The ML-estimated formation enthalpy shown by UOs is -0.14 eV/atom.